| formula | symmetry | method | integrated IR intensity (strongest peak) [km/mol] |
|---|---|---|---|
| TeP$_2$ | C2 | ML-r2SCAN+rVV10 and r2SCAN | 52 |
| BaCa$_3$Ag$_8$O$_8$ | P$\bar{3}$m1 | ML-r2SCAN | 3240 |
| Rb$_3$Mo$_2$Cl$_9$ | P6$_3$/mmc | ML-r2SCAN+U+rVV10 and HSE06 | 509 |
| Zr2CoIrSb2 | Pm | ML-r2SCAN | 823 |
| cubic pyrochlore Ca$_2$Nb$_2$O$_7$ | - | ML-r2SCAN | 6340 |
| Au(SeO$_4$)F | C2/c | ML-r2SCAN+U and HSE06 | 1024 |
| FrCs3H4 | P-3 | ML-r2SCAN+rVV10 and r2SCAN | 5006 |
| Li2VF6 | C2/m | ML-r2SCAN+rVV10 and r2SCAN | 854 |
| K$_7$NaMo$_4$Cl$_{24}$ | P2$_1$ | ML-r2SCAN+U and HSE06 | 622 |
| HgAl2OS3 | P1 | ML-r2SCAN | 805 |
| Rb$_3$Li$_3$Ir$_2$O$_8$ | I$\bar{4}$2m | ML-r2SCAN | 2740 |
| AgCuAl$_2$S$_4$ | I$\bar{4}$2m | ML-r2SCAN | 1577 |
| Ca$_3$SbP | Pmmn | ML-r2SCAN+rVV10 and r2SCAN | 564 |
| Y$_6$Al$_2$GeS$_{14}$ | P3 | ML-r2SCAN | 1988 |
| RbScTe$_2$O$_8$ | P2/c | ML-r2SCAN | 1356 |
| Ga2AlCrS6 | C2/c | ML-r2SCAN | 772 |
| K$_3$W$_2$Br$_9$ | P6$_3$/mmc | ML-r2SCAN+U+rVV10 and HSE06 | 281 |
| Tb$_3$CuSiS$_7$ | P6$_3$ | ML-r2SCAN | 1272 |
| KW$_2$O$_2$Cl$_7$ | C2/c | ML-r2SCAN+U+rVV10 and HSE06 | 743 |
| Sr$_2$Ge$_2$Te$_4$W$_{17}$Se$_{36}$ | R3m | ML-r2SCAN+rVV10 and r2SCAN | 339 |
| TaVO4 | P2/c | ML-r2SCAN+U and HSE06 | 1487 |
| Sr2MgUO6 | Fm-3m | ML-r2SCAN | 3395 |
| In$_8$TeS$_7$ | R3m | ML-r2SCAN+rVV10 and r2SCAN | 1817 |
| Cd$_2$GeSiP$_4$ | I$\bar{4}$ | ML-r2SCAN | 935 |
| ZrVO4 | P2/c | ML-r2SCAN+U and HSE06 | 1573 |
| CaAs4Pt2O13 | P63/mmc | ML-r2SCAN | 4892 |
| La$_3$MnGaS$_7$ | P6$_3$ | ML-r2SCAN and HSE06 | 1278 |
| ZnAlSbS | R3m | ML-r2SCAN | 577 |
| YLaO$_3$ | C2/c | ML-r2SCAN | 727 |
| Lu$_5$Sc$_{11}$O$_{24}$ | P1 | ML-r2SCAN | 4072 |
| Ta7Al8SbO32 | P21 | ML-r2SCAN | 3595 |
| Mg$_2$Cd$_3$S$_5$ | I$\bar{4}$m2 | ML-r2SCAN+rVV10 and r2SCAN | 957 |